{"formula": "amorphous La2O3–GeO2–Sc2O3–TiO2 (35.1 mol% La2O3, 29.9 mol% GeO2, 14.2 mol% Sc2O3, 20.9 mol% TiO2)", "xc": "ML-DFT-r2SCAN", "remark": "a learned potential made the glass", "zero-frequency dielectric constant": 20.0}
{"formula": "amorphous Si43Al41Hf16 oxynitride with 49% N", "xc": "ML-DFT-r2SCAN", "remark": "a learned potential made the glass", "zero-frequency dielectric constant": 10.3}
{"formula": "amorphous S69As31", "xc": "ML-DFT-r2SCAN", "remark": "a learned potential made the glass", "zero-frequency dielectric constant": 7.6}
{"formula": "amorphous Nb61La27Zn12 oxide", "xc": "ML-DFT-r2SCAN", "remark": "a learned potential made the glass", "zero-frequency dielectric constant": 22.7}